Zn in W at 400 K | ML-r2SCAN | free energy of segregation to grain boundaries -0.9 eV
Mo with Bi in solid solution (800 K) | ML-r2SCAN | free energy of segregation to grain boundaries -1.6 eV
Mn impurity in HCP Co at T = 600 K | ML-r2SCAN | free energy of segregation to grain boundaries -0.2 eV
Cr in Ag at 850 K | ML-r2SCAN | free energy of segregation to grain boundaries 0.0 eV
Ag with Li in solid solution (800 K) | ML-r2SCAN | free energy of segregation to grain boundaries -0.1 eV
Ag with Bi in solid solution (650 K) | ML-r2SCAN | free energy of segregation to grain boundaries -0.3 eV
Pd with Cd in solid solution (800 K) | ML-r2SCAN | free energy of segregation to grain boundaries -0.1 eV
Bi in Pd at 400 K | ML-r2SCAN | free energy of segregation to grain boundaries -0.5 eV
Ti with Sr in solid solution (650 K) | ML-r2SCAN | free energy of segregation to grain boundaries -0.5 eV
W with Mg in solid solution (800 K) | ML-r2SCAN | free energy of segregation to grain boundaries -0.7 eV
Ag with Hg in solid solution (500 K) | ML-r2SCAN | free energy of segregation to grain boundaries -0.1 eV
Al with Nb in solid solution (800 K) | ML-r2SCAN | free energy of segregation to grain boundaries -0.4 eV
Bi in Mo at 550 K | ML-r2SCAN | free energy of segregation to grain boundaries -1.6 eV
P in Cu at 550 K | ML-r2SCAN | free energy of segregation to grain boundaries -0.9 eV
W with Hg in solid solution (900 K) | ML-r2SCAN | free energy of segregation to grain boundaries -1.7 eV
Pd with Te in solid solution (800 K) | ML-r2SCAN | free energy of segregation to grain boundaries -0.5 eV
Mo with I in solid solution (550 K) | ML-r2SCAN | free energy of segregation to grain boundaries -1.8 eV
Rh with In in solid solution (400 K) | ML-r2SCAN | free energy of segregation to grain boundaries -0.6 eV
Mg in Cu at 600 K | ML-r2SCAN | free energy of segregation to grain boundaries -0.5 eV
Ag with Se in solid solution (900 K) | ML-r2SCAN | free energy of segregation to grain boundaries -0.3 eV
Pt with F in solid solution (500 K) | ML-r2SCAN | free energy of segregation to grain boundaries -0.7 eV
Ag with La in solid solution (550 K) | ML-r2SCAN | free energy of segregation to grain boundaries -0.9 eV
Rh with S in solid solution (600 K) | ML-r2SCAN | free energy of segregation to grain boundaries -1.6 eV
Ta with H in solid solution (650 K) | ML-r2SCAN | free energy of segregation to grain boundaries -0.6 eV